Surrogate-model predictions

1. SiC (P63mc), interstitial Cd atom carrying total charge 0, 4H: estimated HSE06 migration energy 1.08 eV
2. SnO, interstitial Sb in charge state -1, tetragonal: estimated r2SCAN energy barrier for diffusion (excluding formation) 0.78 eV
3. ZrO2 (P21/c), Ti on interstitial sites in the 0 charge state, monoclinic: ML-estimated r2SCAN kinetic barrier to long-range diffusion 2.6 eV
4. C (Fd-3m), -1 state of La on C moving with a neighbouring V_C, diamond-cubic: surrogate r2SCAN long-range migration barrier 9.87 eV
5. GaP (F-43m), Co atom at an interstitial site in charge state 0, zinc-blende: surrogate HSE06 migration barrier 0.38 eV
6. Ga2O3 (C2/m), In_i(+1), β-phase: ML-r2SCAN energy barrier for diffusion (excluding formation) 0.88 eV
7. SrTiO3 (I4/mcm), migration of interstitial I, tetragonal, charge -1: surrogate r2SCAN migration barrier 1.52 eV
8. SnO2 (P42/mnm), Re migration by the interstitial mechanism, rutile, charge +2: estimated r2SCAN kinetic barrier to long-range diffusion 1.42 eV